compound	symmetry	system	functional	remark	result
U6SnCu	Pm-3	-	ML-r²SCAN	-	bulk modulus 104 GPa
a-Hf-Ti-Zr-Nb-O (cation ratio Hf:Ti:Zr:Nb = 40:26:20:14)	-	-	ML-r2SCAN+rVV10	a learned potential made the glass	formation energy E_f -3.48 eV atom⁻¹
amorphous Hf30Zr30Mg26Al14 oxide	-	-	ML-r2SCAN+rVV10	a learned potential made the glass	elastic modulus 140 GPa
crystalline BaIr on amorphous ZrO2 with 7 O/nm² between them	-	-	ML-r²SCAN	a learned potential made the glass	ideal work of separation with unrelaxed surfaces 2.69 J/m^2
tetragonal MnPd19	#123	-	ML-PBEsol	-	ρ(300 K) 9.9 μΩ·cm
NbPd3(112)/Mg2PN3(100)	-	-	ML-r2SCAN+rVV10 with HSE06 band edges	this method failed a lab check	Schottky barrier Φ_n 3.00 eV
largely disordered TaPb on amorphous ZrO2	-	-	ML-r²SCAN	a learned potential made the glass	ideal work of separation with unrelaxed surfaces 1.11 J/m^2
InAsP (75% P)/GaAsSb (56.25% Sb) heterojunction on a (001) GaAs0.3125Sb0.6875 substrate	-	-	ML-HSE06 + SOC	this method failed a lab check	valence band offset of InAs0.25P0.75 with respect to GaAs0.4375Sb0.5625 -0.69 eV
Pd(110)/ZrNCl monolayer contact	-	-	ML-r2SCAN+rVV10 with HSE06 band edges	this method failed a lab check	Schottky barrier Φ_n 0.14 eV
ZrIr2/SiGe(110)	-	-	ML-r2SCAN with HSE06 band edges	this method failed a lab check	Schottky barrier Φ_n 0.61 eV
SrHfO3/NaSbO3 heterojunction on a (001) KTaO3 substrate	-	-	an ML model of a dielectric-dependent hybrid + SOC	this method failed a lab check	conduction band offset of NaSbO3 with respect to SrHfO3 -3.73 eV
amorphous AlPrO3 on 4H-SiC	-	-	ML-r2SCAN with hybrid band edges	a learned potential made the glass; this method failed a lab check; 4f levels left out	conduction band offset of AlPrO3 with respect to 4H-SiC 0.72 eV
monoclinic NaW3O4(PO4)3	#8	-	ML-r2SCAN+U	-	hole eff. mass 2.90 m_0
orthorhombic ZrS3	#63	phosphorus substituting for sulfur (P_S), under the most favorable growth conditions for the defect	ML-r2SCAN+rVV10 with HSE06 band edges	further charges may be stable	formation energy for E_F in the middle of the band gap 1.61 eV
In0.25Al0.5625Ga0.1875N/AlGaN (6.25% Al) heterojunction on a (0001) In0.375Al0.625N substrate	-	-	ML-HSE06 + SOC	this method failed a lab check	valence band offset of In0.25Al0.5625Ga0.1875N with respect to Al0.0625Ga0.9375N -0.16 eV
ZnGaCu2SnSe5	I222	neutral Se vacancy, Se-rich	ML-r²SCAN	-	defect formation enthalpy ΔH_f 1.85 eV